# Properties predicted by machine learning for real and hypothetical materials (not first-principles results)

compound	theory	remark	result
P-3m1 La2O2S(01-11) on P-4m2 CdZnTe2(001) [zincblende (100)]	ML-r2SCAN+rVV10 with HSE06 band edges	-	barrier height for holes going from La2O2S to CdZnTe2 -1.71 eV
Cmcm InVO4(011) on R-3m B(10-11)	ML-r2SCAN+rVV10 with HSE06 band edges	-	barrier height for holes going from InVO4 to B -3.44 eV
P(010) on AgYTe2(001)	ML-r2SCAN+rVV10 with HSE06 band edges	-	barrier height for holes going from P to AgYTe2 0.30 eV
SnS2(0001) on trigonal SiO2(10-10)	ML-r2SCAN+rVV10 with HSE06 band edges	-	barrier height for holes going from SnS2 to SiO2 2.47 eV
SiS2(110) on InSb(110)	ML-r2SCAN+rVV10 with HSE06 band edges	-	barrier height for holes going from SiS2 to InSb -2.38 eV
cubic ZnS(110) on Bi2Se3(0001)	ML-r2SCAN+rVV10 with HSE06 band edges	-	barrier height for holes going from ZnS to Bi2Se3 -0.73 eV
Cmc21 Gd3GaO6(110) on P-3m1 SrMg2As2(10-11)	ML-r2SCAN+rVV10 with HSE06 band edges	4f levels left out	barrier height for holes going from Gd3GaO6 to SrMg2As2 -2.99 eV
CaMoO4(001) on La2GeI2(0001)	ML-r2SCAN+rVV10 with HSE06 band edges	-	barrier height for holes going from CaMoO4 to La2GeI2 -3.24 eV